| Compound | Functional | Remark | Electron barrier [eV] |
|---|---|---|---|
| ScIn3 on β-Ga2O3 (-201) | ML-r2SCAN with HSE06 band edges | this method failed a lab check | -0.20 |
| RhPb2 on 3C-SiC (110) | ML-r2SCAN with HSE06 band edges | this method failed a lab check | 0.69 |
| NbAu2 on Si(001), with segregated Cl | ML-r2SCAN with HSE06 band edges | this method failed a lab check | 0.50 |
| VN on AlN(000-1) | ML-r2SCAN with HSE06 band edges | this method failed a lab check | 3.04 |
| ZrNi3 on InAlP2(001) | ML-r2SCAN with HSE06 band edges | this method failed a lab check | 0.98 |
| Y5Si3 on Ge (110) | ML-r2SCAN with HSE06 band edges | this method failed a lab check | 0.52 |
| Zr3Ga2 on GaAs (001) | ML-r2SCAN with HSE06 band edges | this method failed a lab check | 0.54 |
| NbNi3 on GaN (000-1) | ML-r2SCAN with HSE06 band edges | this method failed a lab check | 1.03 |
| RhGa on InGaP2 (110) | ML-r2SCAN with HSE06 band edges | this method failed a lab check | 0.84 |
| Ta3Sn on GaN (000-1) | ML-r2SCAN with HSE06 band edges | this method failed a lab check | 0.94 |
| PdZn on 4H-SiC(0001) | ML-r2SCAN with HSE06 band edges | this method failed a lab check | 1.66 |
| ZrIr2 on AlSb (001) | ML-r2SCAN with HSE06 band edges | this method failed a lab check | 0.94 |